Please note that all values here are machine-learned estimates of the indicated method's results, not actual calculations or measurements. Some random noise has been added.

Here the separation energy per unit area (after relaxation, impurity kept on the side that minimizes the energy) for the Pd(111)/X2 oxyorthosilicate-type Y2SiO5(001) boundary decorated with S at 12.4 atoms per nm² (remark: this method failed a lab check: a work of adhesion's change between two substrates) is given by ML-estimated r2SCAN+rVV10 as 0.8 J/m2.
In this work, the neutral binding energy (referenced to the two isolated neutral defects, positive if pairing is favoured) for the 1NN complex of N at an interstitial site with the Al-on-Zr substitution in monoclinic ZrO2 at the ML-estimated HSE06 level is 1.29 eV.
For the pair stabilization energy (energy saved by combining two neutral defects into a neutral complex) of the nearest-neighbour pair of a single Mn adatom and one Fe atom adsorbed on the sheet in monolayer MoSe2, ML-estimated HSE06 yields about 2.09 eV.
At the ML-estimated r2SCAN level, the impurity-modified work of separation for an interface holding Mn impurities at 1.3e15 cm⁻² between Pd(001) and X2 oxyorthosilicate-type Y2SiO5(-111) (remark: not checked against measurements) is 1.8 J/m2.
